{"compound": "Rb2CuTeS", "space_group": "P2_1/m, monoclinic", "method": "ML-HSE06", "predicted band gap [eV]": 0.04}
{"compound": "TaNiAl", "space_group": "P222, orthorhombic", "method": "ML-HSE06", "predicted band gap [eV]": 0.00}
{"compound": "Ti2Nb5Ge3Se8O12", "space_group": "P4/mmm, tetragonal", "method": "ML-HSE06", "predicted band gap [eV]": 0.00}
{"compound": "Na3Ba2SrBiSb2", "space_group": "Amm2, orthorhombic", "method": "ML-HSE06", "predicted band gap [eV]": 1.33}
{"compound": "C16H32Fe3N6O16S2", "space_group": "P-1, triclinic", "method": "ML-HSE06", "predicted band gap [eV]": 2.82}
{"compound": "Li8Cd11SI32", "space_group": "C2/m", "method": "ML-HSEsol", "predicted band gap [eV]": 2.34}
{"compound": "LiIn2Al2As3S2", "space_group": "I-4m2, tetragonal", "method": "ML-DD-r2SCANH with spin-orbit coupling", "predicted band gap [eV]": 2.00}
{"compound": "KCaI3", "space_group": "Cmcm, orthorhombic", "method": "ML-HSE06", "predicted band gap [eV]": 4.65}
{"compound": "KSr2Sn4SbAs4", "space_group": "C2/c, monoclinic", "method": "ML-G0W0 with spin-orbit coupling", "predicted band gap [eV]": 0.89}
{"compound": "SrBe7O8", "space_group": "P3m1, trigonal", "method": "ML-HSE06", "predicted band gap [eV]": 6.51}
{"compound": "Sr2ZnTaO6", "space_group": "P4/n, tetragonal", "method": "ML-HSE06", "predicted band gap [eV]": 0.00}
{"compound": "Ag2PdSbTe4", "space_group": "P2/m, monoclinic", "method": "ML-HSE06", "predicted band gap [eV]": 0.00}
{"compound": "NaLiPuS3", "space_group": "P2_1/m, monoclinic", "method": "ML-DD-r2SCANH with spin-orbit coupling", "predicted band gap [eV]": 1.75}
{"compound": "Fe3O3(AsO4)", "space_group": "R3m", "method": "ML-HSE06", "predicted band gap [eV]": 3.77}
{"compound": "C8H12N2O3", "space_group": "R3, rhombohedral", "method": "ML-G0W0 with spin-orbit coupling", "predicted band gap [eV]": 7.35}
{"compound": "AgNi2ClO6", "space_group": "Pm, monoclinic", "method": "ML-HSE06", "predicted band gap [eV]": 2.86}